These notes report only estimates from a machine-learned model of what the named methods would give, not calculations or measurements. Some random noise has been added.

According to surrogate r2SCAN, the relaxed adhesion energy (work per area to split the interface, minimized over which surface keeps the impurity) for rutile-type RuO2(110) coated with Ni(001), with Ti impurities at 7.7e14 cm⁻² at the boundary (remark: not checked against measurements) equals about 2.4 J/m².
For the nearest-neighbour pair of the P-on-Si substitution and one Pt atom in place of a host Si atom in SiC (F-43m), surrogate HSE06 gives the pair dissociation energy (energy needed to split the neutral pair into isolated neutral defects) as 2.03 eV.
Note that the surrogate HSE06 neutral-state binding energy for a complex of one Cl atom in place of a host O atom and one F atom in an interstitial position at nearest-neighbour separation in rutile GeO2 is 2.6 eV.
The surrogate HSE06 result for the defect-pair binding energy (all species neutral, positive for attraction) of the nearest-neighbour pair of C at an interstitial site and Se occupying one O site in ZrSiO4 (I41/amd) is 0.4 eV.
The neutral-pair binding energy for the 1NN complex of the Cr_Cd substitutional defect with the Te monovacancy in zinc-blende CdTe, according to surrogate HSE06, is -0.4 eV.
Note that the surrogate HSE06 neutral-interstitial binding energy for one Ag atom in an interstitial position trapped by the dopant-decorated vacancy BV in germanium is 4.1 eV.
Method: surrogate HSE06; property: neutral-state binding energy; structure: a complex of one Ni atom in place of a host Sc atom and one Cl atom in place of a host O atom at nearest-neighbour separation in bixbyite Sc2O3; value: about 2.6 eV.
Applied to interstitial H added to a vacancy whose nearest neighbours include four Sb in germanium, surrogate HSE06 gives the trapping energy (energy released when the neutral cluster binds one more neutral interstitial) as about 1.1 eV.
Surrogate r2SCAN puts the bulk-to-interface segregation energy for an interstitial S atom at the buried interface of Zn (hcp)-covered Si(001) (remark: an idealized interface) at about -2.32 eV.
The surrogate r2SCAN dopant segregation energy (positive if the dopant prefers the semiconductor interior to every interface site) for a single Al atom replacing Si at an interface site in the La (fcc)/Si(001) stack (remark: an idealized interface) is -0.88 eV.
The entry for the Ni(111)/N-ended ε-Fe2N-type Ta2N(-12-11) interface after the addition of S impurities at 1.3e15 cm⁻² (remark: this method has passed no lab check, and failed one on pairs that react) records the surrogate r2SCAN+rVV10 relaxed separation work as 2.3 J/m2.
Estimated complex binding energy (sum of the two neutral formation energies minus that of the neutral pair) for In at a site normally held by Al next to the Zn_i defect in Al2O3 (C2/m) (surrogate HSE06): 0.4 eV.
The relaxed separation work (lower of the values for leaving the impurity on the film or on the substrate) obtained with surrogate r2SCAN+rVV10 for the TiAl(101)/fluorite-type CaF2(111) interface with 3.0e14 H atoms per square centimetre (remark: this method failed a lab check: a work of adhesion's change between two substrates) is about 0.4 J/m2.
In this work, the work of separation after relaxation for the Cu(111)/MoB2(10-14) (rhombohedral MoB2 structure) boundary decorated with C at a coverage of 2/3 ML (remark: not checked against measurements) at the surrogate r2SCAN level is 1.39 J/m².
The binding energy (energy released when two neutral defects form a neutral pair) obtained with surrogate HSE06 for the nearest-neighbour configuration of the Pd interstitial and the C-on-O substitution in GeO2 (P3121) is about 4.3 eV.
